Estimates for ideal, clean interfaces

{"formula": "film of Pt3Ge(211) (I4/mcm) on Tc(0001) (P6_3/mmc)", "xc": "ML-estimated r2SCAN+rVV10", "W_sep [J/m²]": 4.39}
{"formula": "film of Ti(0001) (P6_3/mmc) on AuI(001) (P4_2/ncm)", "xc": "ML-estimated r2SCAN+rVV10", "remark": "this method failed a lab check: work of separation", "W_sep [J/m²]": 1.47}
{"formula": "film of Pt(100) (Fm-3m) on K2Se3(110) (Cmc2_1)", "xc": "ML-estimated r2SCAN+rVV10", "remark": "this method failed a lab check: work of separation", "W_sep [J/m²]": 1.81}
{"formula": "film of Au(110) (Fm-3m) on InBi(001) (P4/nmm)", "xc": "ML-estimated r2SCAN+rVV10", "W_sep [J/m²]": 1.25}
{"formula": "Pm-3m TiRu(100) on P63/mmc Co(10-10)", "xc": "ML-estimated r2SCAN+rVV10", "W_sep [J/m²]": 4.74}
{"formula": "film of CoGe(110) (C2/m) on Rh(111) (Fm-3m)", "xc": "ML-estimated r2SCAN+rVV10", "W_sep [J/m²]": 4.03}
{"formula": "film of Mo3Si(100) (Pm-3n) on TaTe2(20-1) (C2/m)", "xc": "ML-estimated r2SCAN+rVV10", "W_sep [J/m²]": 1.7}
{"formula": "film of Ag(100) (Fm-3m) on YbHg(110) (Pm-3m)", "xc": "ML-estimated r2SCAN+rVV10", "W_sep [J/m²]": 2.02}
{"formula": "film of W2B(101) (I4/mcm) on Gd2BiO2(001) (I4/mmm)", "xc": "ML-estimated r2SCAN+rVV10", "W_sep [J/m²]": 3.23}
{"formula": "Pd(111) on a Zr-terminated SrZrO3(010) (orthorhombic perovskite structure) substrate", "xc": "ML-estimated r2SCAN+rVV10", "remark": "this method failed a lab check: a work of adhesion's change between two substrates", "W_sep [J/m²]": 1.44}
{"formula": "film of NbN(10-11) (P-6m2) on PtGe2(010) (Pnnm)", "xc": "ML-estimated r2SCAN+rVV10", "W_sep [J/m²]": 2.9}
{"formula": "film of Rh(100) (Fm-3m) on MnF2(110) (P4_2/mnm)", "xc": "ML-estimated r2SCAN+rVV10", "remark": "this method failed a lab check: work of separation", "W_sep [J/m²]": 0.83}
{"formula": "film of LaTaO4(100) (P2_1/c) on NdRhO3(100) (Pnma)", "xc": "ML-estimated r2SCAN+rVV10", "W_sep [J/m²]": 1.56}
{"formula": "film of Ta2C(0001) (P-3m1) on SrAg5(0001) (P6/mmm)", "xc": "ML-estimated r2SCAN+rVV10", "W_sep [J/m²]": 3.05}
{"formula": "Pd(001) on a W5Si3(101) (W5Si3 structure) substrate", "xc": "ML-estimated r2SCAN+rVV10", "remark": "this method has passed no lab check, and failed one on pairs that react", "W_sep [J/m²]": 4.48}
{"formula": "film of CaTi2O4(010) (Cmcm) on Ni3C(01-12) (R-3c)", "xc": "ML-estimated r2SCAN+rVV10", "W_sep [J/m²]": 2.6}